Surrogate-model predictions

Compound & Method & Remark & Interfacial work of separation [J m⁻²] \\
\hline
interface between La(001) and MgGa2O4(001) & estimated r2SCAN+rVV10 & this method failed a lab check: a work of adhesion's change between two substrates & 1.5 \\
Os(0001) [P63/mmc]/BaHI(001) [P4/nmm] & estimated r2SCAN+rVV10 & this method failed a lab check: work of separation & 0.6 \\
YH2(111) [Fm-3m]/NiSb(10-10) [P63/mmc] & estimated r2SCAN+rVV10 & - & 1.3 \\
La(111) on LiF(001) (rock salt structure) & estimated r2SCAN+rVV10 & this method failed a lab check: a work of adhesion's change between two substrates & 0.3 \\
Ir(111) [Fm-3m]/TlI(010) [Cmcm] & estimated r2SCAN+rVV10 & this method failed a lab check: work of separation & 1 \\
ZrRu(110) [Pm-3m]/Zr3GeO8(101) [I-42m] & estimated r2SCAN+rVV10 & this method failed a lab check: work of separation & 2.6 \\
W(100) [Im-3m]/NdSe(100) [Fm-3m] & estimated r2SCAN+rVV10 & - & 2.4 \\
TiAl(001) [P4/mmm]/RuTe2(110) [Pa-3] & estimated r2SCAN+rVV10 & this method failed a lab check: work of separation & 3.4 \\
HfIr3(111) [Pm-3m]/NdBO3(011) [Pnma] & estimated r2SCAN+rVV10 & this method failed a lab check: work of separation & 1.5 \\
P4/mmm PdHg(111) on I4/mmm Bi2O2Se(103) & estimated r2SCAN+rVV10 & this method failed a lab check: work of separation & 1.1 \\
NbSe2(0001) [P63/mmc]/RbTmO2(0001) [R-3m] & estimated r2SCAN+rVV10 & this method failed a lab check: work of separation & 0.5 \\
BaAg5(10-10) [P6/mmm]/ZrB2(10-11) [P6/mmm] & estimated r2SCAN+rVV10 & - & 1.9 \\
interface between Tl(0001) and baddeleyite-structured ZrO2(001) & estimated r2SCAN+rVV10 & this method failed a lab check: a work of adhesion's change between two substrates & 0.5 \\
Mo3Ga(100) [Pm-3n]/Li(110) [Im-3m] & estimated r2SCAN+rVV10 & - & 2.2 \\
P63/mmc Ru(10-11) on R-3 Mo3Te4(10-11) & estimated r2SCAN+rVV10 & - & 2.2 \\
NbN(100) [Fm-3m]/MgB7(001) [Imma] & estimated r2SCAN+rVV10 & this method failed a lab check: work of separation & 2.2 \\
Ba3As2O8(01-12) [R-3m]/GdGaO3(001) [Pnma] & estimated r2SCAN+rVV10 & - & 1.6 \\
Pm-3m YB6(111) on Pmmn Cu3Al(001) & estimated r2SCAN+rVV10 & - & 2.1 \\
Cu2GeTe3(010) [Imm2]/NbO(110) [Pm-3m] & estimated r2SCAN+rVV10 & - & 2.1 \\
TaMoN(001) [P4/nmm]/Sr4As2O(110) [I4/mmm] & estimated r2SCAN+rVV10 & this method failed a lab check: work of separation & 0.5 \\
ZrO2(001) [P42/nmc]/NaHoS2(10-14) [R-3m] & estimated r2SCAN+rVV10 & - & 0.7 \\
Cu3Al(100) [Pmmn]/AuSn4(001) [Ccce] & estimated r2SCAN+rVV10 & - & 1.6 \\
Mg(10-11) [P63/mmc]/InN(11-20) [P63mc] & estimated r2SCAN+rVV10 & this method failed a lab check: work of separation & 1.8 \\
BaAg5(11-21) [P6/mmm]/PdCu3(110) [Pm-3m] & estimated r2SCAN+rVV10 & - & 2.4 \\